Estimates, from a fitted model

Columns: ML-estimated lattice constant c [Angstrom]; ML-estimated volume per atom V₀ [Å³]
Nb0.66Mo0.34B2 (space group P6/mmm): 3.929, 8.77
CrRbSi2O7 (space group P4/mbm): 8.41, 14.28
CoMoGe (space group P63/mmc): 5.27, 13.19
Dy2Al6Si4Au0.98Ag0.02 (space group R-3m): 35.49, 19.62
KSrAsO4 (space group R-3): 13.22, 15.48
Sr0.9Cu2Mg0.1GeS4 (space group P32): 10.30, 20.6
H8CoSeO8 (space group I-4c2): 10.75, 9.44
YbSnSb (space group P4/nmm): 7.78, 27.1
ZnAgYP2 (space group P-3m1): 6.56, 19.37
HfAsTe (space group P4/nmm): 8.13, 22.1
YGe3Zn (space group I4mm): 10.25, 19.66
Ga3Al2Zr3 (space group P63/mcm): 7.13, 17.91
Bi3Mg4Na (space group R-3m): 12.67, 28.9
Sn6Li6Ho (space group P6/mmm): 11.06, 21.2
Mo2NdNaH2O9 (space group P3121): 8.61, 13.43
NdB2Ru2 (space group P4/mbm): 7.14, 14.31
K2ZnS2O6 (space group R-3m): 13.27, 14.83
CuPtGeAs (space group P4/nmm): 9.72, 16.39
Rb2LiHoF6 (space group I4/m): 9.23, 15.98
Ru3HfBa4O12 (space group R-3m): 26.19, 13.88
Cs5Ti6S27Ag (space group P31c): 9.18, 25.7
NiHCl (space group P4/nmm): 7.34, 13.72
Co0.15Bi0.85 (space group R-3m): 12.50, 29.0
CrSiP3O11 (space group R-3c): 14.33, 12.32
Sn4Rh6La (space group P-6m2): 5.55, 17.96
EuSeF (space group P4/nmm): 8.72, 19.48
Nd0.9Sm0.1Ni0.72Bi2.14 (space group P4/nmm): 9.31, 25.7
Ta2N0.0295C0.9555 (space group P-3m1): 5.97, 13.71
PrMn1.4Ni0.6Si2 (space group I4/mmm): 11.29, 16.84
PtMnO2 (space group R-3m): 17.17, 11.76
Cs2GeCl4 (space group I4/mmm): 15.30, 34.7
Ta2Ni0.9Ba0.1O6 (space group P42/mnm): 9.45, 11.52